Machine-learning estimates, not calculations

4H-CSi, Ni_Si–In_Si
functional: estimated hybrid DFT (HSE06)
binding energy (positive if they attract) (In_Si(-1) + Ni_Si(0) → In_Si–Ni_Si(-1)): 0.12 eV

corundum (Al2O3), Li_Al–Fe_Al
functional: estimated hybrid DFT (HSE06)
binding energy (positive if they attract) (Fe_Al(0) + Li_Al(-1) → Fe_Al–Li_Al(-1)): 0.94 eV

α-GaN, N_i–Ba_Ga
functional: ML-hybrid DFT (HSE06)
binding energy (positive if they attract) (Ba_Ga(0) + N_i(+1) → Ba_Ga–N_i(+1)): 1.14 eV

beta-Ga2O3, Cu_i–Sn_Ga
functional: ML-predicted hybrid DFT (HSE06)
binding energy (positive if they attract) (Sn_Ga(+1) + Cu_i(+2) → Sn_Ga–Cu_i(+3)): -0.85 eV

m-HfO2, Be_i–B_Hf
functional: ML-estimated hybrid DFT (HSE06)
binding energy (positive if they attract) (between neutral defects): 5.36 eV